Estimates, from a fitted model

# ML-estimated polycrystalline bulk modulus [GPa]; ML-estimated melting point [kelvin]; ML-estimated rigidity [GPa]; ML-estimated Young's modulus [GPa]
FeGeS6H6 | 24, 641, 13, 33
TmPBr4 (I4_1/amd, No. 141) | 19, 758, 9, 24
Cs2I6Pb | 11, 774, 5.3, 14
MgLu2H8 | 73, 1173, 51, 120
NdMgAsO0.95F0.05 | 80, 2018, 50, 120
Mg3Rb4F10 | 58, 1176, 33, 80
Bi2In3Br15 | 14, 581, 7.0, 18
Bi2B5MoF27 | 15, 467, 11, 25
AuCe2Sb8 | 62, 1239, 33, 80
Si2FeCl6 | 13, 488, 7.4, 19
Yb2B2Pb6N2O11 | 55, 1296, 25, 65
GaMn4B2S9 | 58, 1255, 29, 71
MoCuAl | 170, 1584, 90, 240
K0.2Cs0.8Br | 15, 879, 7.9, 20
InSr2 | 24, 1035, 11, 27
C3N (P6_322, No. 182) | 40, 1010, 32, 79